Estimates from a network trained on simulations:

We ran ML-DD-RSH-CAM on substitutional N on the O site in pectolite (NaCa2Si3O9H) (remark: further charges may be stable) and found that its transition level ε(+/0) measured from the VBM is 1.91 eV.
When Cu on C's site in MgGa2CN4 [I-42m] is calculated with ML-r2SCAN with HSE06 band edges (remark: further charges may be stable), the transition level ε(+/0) measured from the VBM is 0.87 eV.
When a native Ga interstitial in cubic ordered Ga0.875In0.125Sb [F-43m, cubic] is calculated with ML-r2SCAN+rVV10 with HSE06 band edges (remark: further charges may be stable), the transition level ε(+/0) measured from the VBM is 0.65 eV.
We ran ML-DFT-HSE06 on substitutional N on the O site in tetragonal Sn2Si5O12 [I-42m, tetragonal] (remark: further charges may be stable) and found that its transition level ε(+/0) measured from the VBM is 0.30 eV.